Estimated by a model fitted to DFT

* Ni (111) deposited on LiGaO₂ (100) (β-NaFeO2 type): ML-predicted r2SCAN+rVV10 (remark: this method failed a lab check: a work of adhesion's change between two substrates) ideal work of separation 1.97 J m⁻²
* hexagonal perovskite Ba₅Ta₄O₁₅ (0001) on top of tetragonal Cu₂CdGeSe₄ (103): ML-predicted r2SCAN+rVV10 ideal work of separation 0.42 J m⁻²
* cubic MgTe₂ (100) on top of tetragonal Ba₂HfS₄ (001): ML-predicted r2SCAN+rVV10 ideal work of separation 0.56 J m⁻²
* bct In (101) on top of orthorhombic perovskite SrNbO₃ (010): ML-predicted r2SCAN+rVV10 ideal work of separation 1.15 J m⁻²
* tetragonal Cr₅B₃ (001) on top of tetragonal SrWO₄ (001): ML-predicted r2SCAN+rVV10 (remark: this method failed a lab check: work of separation) ideal work of separation 2.16 J m⁻²
* cubic MgSe₂ (100) on top of stannite-type Cu₂CdSnTe₄ (001): ML-predicted r2SCAN+rVV10 ideal work of separation 0.56 J m⁻²
* cubic ScB₁₂ (110) on top of rhombohedral RbSmS₂ (101̄4): ML-predicted r2SCAN+rVV10 (remark: this method failed a lab check: work of separation) ideal work of separation 1.41 J m⁻²
* TaN (101̄1) (P6̄m2) on top of orthorhombic ZrGeTe₄ (010): ML-predicted r2SCAN+rVV10 (remark: this method failed a lab check: work of separation) ideal work of separation 2.19 J m⁻²
* hexagonal Zr₃Al₃C₅ (0001) on top of cubic YB₁₂ (111): ML-predicted r2SCAN+rVV10 ideal work of separation 3.16 J m⁻²
* orthorhombic Ba₂In₂O₅ (100) on top of tetragonal Ca₄As₂O (101): ML-predicted r2SCAN+rVV10 ideal work of separation 2 J m⁻²
* tetragonal NbAs (001) on top of hexagonal Ru (0001): ML-predicted r2SCAN+rVV10 ideal work of separation 5.32 J m⁻²
* Im-3m Cr(110) on Fm-3m Pd(111): ML-predicted r2SCAN+rVV10 ideal work of separation 5.23 J m⁻²
* hexagonal Pt₂Si₃ (0001) on top of rhombohedral MoB₂ (101̄1): ML-predicted r2SCAN+rVV10 ideal work of separation 3.7 J m⁻²
* CsCl-type HoMg (110) on top of cubic PdCu₃ (111): ML-predicted r2SCAN+rVV10 ideal work of separation 3.13 J m⁻²
* hexagonal Ti (0001) on top of rhombohedral SrNiF₆ (112̄0): ML-predicted r2SCAN+rVV10 (remark: this method failed a lab check: work of separation) ideal work of separation 6.79 J m⁻²
* fcc Cu (110) on top of bct In (001): ML-predicted r2SCAN+rVV10 ideal work of separation 2.25 J m⁻²
* CuAu-I-type MnPt (101) on top of tetragonal CoSn₂ (100): ML-predicted r2SCAN+rVV10 ideal work of separation 2.05 J m⁻²
* cubic LiBr (100) on top of tetragonal NaMgAs (001): ML-predicted r2SCAN+rVV10 ideal work of separation 0.28 J m⁻²
* Im-3m Li(110) on I41/amd Mo2N(001): ML-predicted r2SCAN+rVV10 ideal work of separation 2.2 J m⁻²
* CuZn (110) deposited on RuO₂ (110) (rutile type): ML-predicted r2SCAN+rVV10 (remark: this method has passed no lab check, and failed one on pairs that react) ideal work of separation 2.01 J m⁻²
* Pm-3m PrHg(100) on Cmce BaB2Se6(001): ML-predicted r2SCAN+rVV10 (remark: this method failed a lab check: work of separation) ideal work of separation 2.71 J m⁻²
* tetragonal TaP (101) on top of cubic YPd₃ (111): ML-predicted r2SCAN+rVV10 ideal work of separation 2.96 J m⁻²
* C2/m BaBiO3(010) on Pa-3 PtAs2(110): ML-predicted r2SCAN+rVV10 ideal work of separation 1.54 J m⁻²
* Cmcm LaRh(010) on P63mc ZnS(10-10): ML-predicted r2SCAN+rVV10 (remark: this method failed a lab check: work of separation) ideal work of separation 1.4 J m⁻²